| Compound | Space group | Method | Result |
|---|---|---|---|
| AgMg2(SiO4)2 | I4cm | ML-r2SCAN | cohesive energy (E_coh) 5.17 eV/atom |
| GeCu(TeO₃)₂ | C2/c, no. 15 | ML-r2SCAN | width of the widest forbidden frequency range between phonon bands 55 cm^-1 |
| InGaO₃(0001) [P6₃/mmc] on top of cadmium selenide (11-20) [P6₃mc], fit 2 | - | ML-r2SCAN+rVV10 with HSE06 band edges | CBM of InGaO₃ relative to CdSe -0.11 eV |
| Ca2Mg3Ir2Ga | Cm | ML-r2SCAN | ρλ along the worst axis 34.7 ×10⁻¹⁶ Ω m² |